Surrogate-model predictions for possibly hypothetical materials (not first-principles results)

When AgHg₂PO₄ (Pbam) is calculated with ML-r2SCAN meta-GGA, the electron effective mass m* is 0.4 mₑ.
We ran ML-r2SCAN+rVV10 on Ag₂Zn(CO₃)₂ (C2/m) and found that its predicted energy band gap is 1.7 eV.
We ran ML-r2SCAN+U on FePtF₆ (R3̄) and found that its mean linear CTE at 300 K is 19 ppm/K.
When aluminum boron oxide glass (B/(Al+B) = 0.15) is calculated with ML-r2SCAN+rVV10 (remark: a learned potential made the glass), the mass density is 3.0 g/cm³.
When the (110) surface of Rb3OsCl7 (P4/mbm) is calculated with ML-r2SCAN+U, the surface energy σ is 0.2 J/m^2.
We ran ML-r2SCAN+rVV10 on LiBaSb (Pnma) and found that its modulus of elasticity in shear is 22 GPa.
We ran ML-r2SCAN meta-GGA on the Cu₂InAlS₄ (110) surface (I4̄) (from the bulk band edges) and found that its valence band maximum below the vacuum level is 5.4 eV.
We ran ML-r2SCAN meta-GGA on Ba₄InGa (P4/mmm) and found that its compression modulus is 16 GPa.
We ran ML-r2SCAN meta-GGA on a substitutional Ni impurity at the Cu site (Ni_Cu) in Cu₂HgO₂ (C2/m) (remark: further charges may be stable) and found that its (−/0) thermodynamic transition level above the valence band edge is 1.7 eV.
We ran ML-DFT (PBEsol) on VTeSe (C2/m) and found that its bulk resistivity at room temperature is 100 μΩ·cm.
We ran ML-r2SCAN+rVV10 with HSE06 band edges on Ni(111) on BaF2(110) (fluorite structure) and found that its n-type SBH is 3.7 eV.
We ran ML-r2SCAN meta-GGA on BiHgO2Cl (P21/m) and found that its electron effective mass m* is 0.6 mₑ.
We ran ML-r2SCAN+rVV10 with HSE06 band edges on TiAl₃(001) (I4/mmm) on a ZrS₃(001) (P2₁/m) substrate (remark: this method failed a lab check) and found that its n-type SBH is 0.1 eV.
We ran ML-r2SCAN with HSE06 band edges on InAlP₂(001) with a ScPd₂Ga overlayer (remark: this method failed a lab check) and found that its n-type SBH is 0.9 eV.
We ran ML-r2SCAN+rVV10 with HSE06 band edges on V₂AlC(0001) (P6₃/mmc) on a Ga₂O₃(100) (C2/m) substrate (remark: this method failed a lab check) and found that its n-type SBH is 0.0 eV.
We ran ML-r2SCAN meta-GGA on the (100) surface of PdMnPt (Ama2) and found that its surface energy σ is 1.7 J/m^2.